Estimates, from a fitted model

Each compound, then its ML-estimated band gap [eV]
RbFSe₅.₇₆S₀.₂₄ (Pca2₁, orthorhombic) | 2.11
SbAs₂H₁₈C₆Cl₃ | 4.19
LaSbS₂Cl₂ | 2.45
CsSm₂Ag₃Se₅ | 1.72
Sr3ZnTa2O9 | 4.47
ScGaS₃ | 2.57
Li₀.₉₄Cu₁.₀₆ZnSnS₄ | 1.79
In₀.₉₇Fe₀.₀₃N | 1.06
Co1.06Rh1.94O4 | 1.98
Ag₂SbTe₄Y | 0.54
Cs₃VO₄ | 4.05
Ag₅InSe₄ | 0.85
IrRuYO₄Br | 1.20
KHgInSe₃ | 2.07
Nd₂S₀.₉Se₀.₁O₂ | 4.05
CsAlV₃H₅O₁₂ | 2.98